crystal & theory & remark & effective work function (EWF) [eV] \\
\hline
VGa gate on HfO2 & ML-r2SCAN & a learned potential made the glass; this method failed a lab check & 3.97 \\
largely disordered Cd3Be gate on ZrO2, interfacial oxygen 7 nm⁻² & ML-r2SCAN & a learned potential made the glass; this method failed a lab check & 4.40 \\
crystalline WZrC2 gate on HfO2 & ML-r2SCAN & a learned potential made the glass; this method failed a lab check & 4.00 \\
crystalline V3NbN4 gate on ZrO2, interfacial oxygen 2 nm⁻² & ML-r2SCAN & a learned potential made the glass; this method failed a lab check & 4.29 \\
crystalline MoNiC2 gate on ZrO2, interfacial oxygen 2 nm⁻² & ML-r2SCAN & a learned potential made the glass; this method failed a lab check & 4.10 \\
crystalline PdN on amorphous ZrO2 with 2 O/nm² between them & ML-r2SCAN & a learned potential made the glass; this method failed a lab check & 4.74 \\
crystalline NbZrC2 gate on HfO2 & ML-r2SCAN & a learned potential made the glass; this method failed a lab check & 4.05 \\
BiCa gate on Al2O3, interfacial oxygen 7 nm⁻² & ML-r2SCAN & a learned potential made the glass; this method failed a lab check & 4.27 \\
RhSb gate on Al2O3 & ML-r2SCAN & a learned potential made the glass; this method failed a lab check & 4.79 \\
BeRu gate on ZrO2 & ML-r2SCAN & a learned potential made the glass; this method failed a lab check & 4.17 \\
crystalline W3Ru on amorphous ZrO2 & ML-r2SCAN & a learned potential made the glass; this method failed a lab check & 4.12 \\
YV gate on HfO2 & ML-r2SCAN & a learned potential made the glass; this method failed a lab check & 3.30 \\
CrAl gate on HfSiO4 & ML-r2SCAN & a learned potential made the glass; this method failed a lab check & 3.93 \\
Ni3Zr gate on HfO2 & ML-r2SCAN & a learned potential made the glass; this method failed a lab check & 3.91 \\
crystalline Ti3NbC4 gate on Al2O3 & ML-r2SCAN & a learned potential made the glass; this method failed a lab check & 4.31 \\
Rh3Y on amorphous HfO2 & ML-r2SCAN & a learned potential made the glass; this method failed a lab check & 4.02 \\
Zr3Sn gate on Al2O3 & ML-r2SCAN & a learned potential made the glass; this method failed a lab check & 3.76 \\
crystalline Ta3Ni on amorphous ZrO2 & ML-r2SCAN & a learned potential made the glass; this method failed a lab check & 3.74 \\
Ir3Y gate on Al2O3, interfacial oxygen 7 nm⁻² & ML-r2SCAN & a learned potential made the glass; this method failed a lab check & 4.72 \\
Sr3Co on amorphous HfSiO4 & ML-r2SCAN & a learned potential made the glass; this method failed a lab check & 3.64 \\
Ta3Mo on amorphous Al2O3 & ML-r2SCAN & a learned potential made the glass; this method failed a lab check & 3.90 \\
NiHf gate on HfO2 & ML-r2SCAN & a learned potential made the glass; this method failed a lab check & 3.57 \\
crystalline AlMo gate on HfO2 & ML-r2SCAN & a learned potential made the glass; this method failed a lab check & 3.74 \\
crystalline Ag3Tc gate on ZrO2 & ML-r2SCAN & a learned potential made the glass; this method failed a lab check & 4.17 \\
AlBa on amorphous HfSiO4 with 4.5 O/nm² between them & ML-r2SCAN & a learned potential made the glass; this method failed a lab check & 3.60 \\
Pt3Sc gate on HfSiO4 & ML-r2SCAN & a learned potential made the glass; this method failed a lab check & 4.67 \\
RhTi on amorphous ZrO2 with 2 O/nm² between them & ML-r2SCAN & a learned potential made the glass; this method failed a lab check & 3.93 \\
AlCa gate on ZrO2 & ML-r2SCAN & a learned potential made the glass; this method failed a lab check & 3.54 \\
crystalline W3Zr gate on HfSiO4, interfacial oxygen 7 nm⁻² & ML-r2SCAN & a learned potential made the glass; this method failed a lab check & 4.28 \\
Rh3Os gate on Al2O3 & ML-r2SCAN & a learned potential made the glass; this method failed a lab check & 4.75 \\
crystalline Sc gate on ZrO2 & ML-r2SCAN & a learned potential made the glass; this method failed a lab check & 3.49 \\
crystalline Ta3Mo gate on HfO2, interfacial oxygen 4.5 nm⁻² & ML-r2SCAN & a learned potential made the glass; this method failed a lab check & 3.90 \\